Q: What does ML-r²SCAN give for BeY$_2$MnN$_4$ [Pmn2$_1$]?
A: The electronic permittivity by r2SCAN is 9.3.

Q: What does ML-r²SCAN give for Co$_9$Bi$_4$Te$_8$ [P2$_1$/c]?
A: The bulk modulus is 71 GPa.